# Values estimated by a neural network for possibly hypothetical materials

We ran ML-hybrid DFT (HSE06) on CdGaTaO5 (No. 15) and found that its n is 1.99.

We ran ML-hybrid DFT (HSE06) on Na2Gd2Ti3O10 (No. 139) and found that its n is 2.07.

When LaWSbO6 (P212121) is calculated with ML-r2SCAN and r2SCAN+rVV10, the n is 2.07.

We ran ML-DFT (r2SCAN) on Li2GeS3 (No. 9) and found that its n is 2.09.

When MnAl2O4 (No. 227) is calculated with ML-PBEsol+U, the n is 1.88.

We ran ML-hybrid DFT (HSE06) on MnTi2O6 (No. 12) and found that its n is 2.54.

We ran ML-r2SCANh, of the electrons alone, at long wavelengths on DyTiSbO6 (P312) and found that its n is 2.02.

When Y2MnHfO6 (P21/c) is calculated with ML-hybrid DFT (HSE06), the n is 2.02.

We ran ML-DFT (r2SCAN) on Y2Ge3SbO9 (No. 5) and found that its n is 2.09.

We ran ML-hybrid DFT (HSE06) on FrLaS2 (No. 166) and found that its n is 2.10.

We ran ML-hybrid DFT (HSE06) on Sm(SeO3)F (No. 205) and found that its n is 1.70.

We ran ML-DFT (r2SCAN) on K3Rb4SnF13 (No. 127) and found that its n is 1.432.

We ran ML-hybrid DFT (HSE06) on GaSiCN (No. 24) and found that its n is 2.40.

When CdCoSn2O5 (No. 25) is calculated with ML-hybrid DFT (HSE06), the n is 2.20.

We ran ML-DFT (r2SCAN) on ZnGa4O7 (C2/c) and found that its n is 1.85.

When LaBiMgSiO6 (R3) is calculated with ML-hybrid DFT (HSE06), the n is 2.10.

We ran ML-hybrid DFT (HSE06) on C16H30Si2 (No. 2) and found that its n is 1.616.

When ScBi2FeO6 (No. 146) is calculated with ML-r2SCAN+U and HSE06, the n is 2.35.

We ran ML-hybrid DFT (HSE06) on RbNaZn3O4 (No. 113) and found that its n is 1.84.

When BaHgCd2Se4 (I-42m) is calculated with ML-r2SCAN and r2SCAN+rVV10, the n is 2.66.

We ran ML-r2SCAN+U and HSE06 on Tl5Co2Sc2O12 (No. 5) and found that its n is 2.47.

We ran ML-hybrid DFT (HSE06) on Ca(YF4)2 (No. 15) and found that its n is 1.506.

We ran ML-hybrid DFT (HSE06) on CaCoF5 (C2/c) and found that its n is 1.501.

When LiInP2O7 (No. 4) is calculated with ML-hybrid DFT (HSE06), the n is 1.589.